Machine-learning estimates, not calculations

{"compound": "P63/mmc Cr2AlC(0001) on I4/mcm Mo5Si3(110)", "method": "surrogate r2SCAN+rVV10", "ideal work of separation (W_sep) [J/m^2]": 5.28}
{"compound": "TiAl(101) grown on TaGe2(10-11)", "method": "surrogate r2SCAN+rVV10", "ideal work of separation (W_sep) [J/m^2]": 3.1}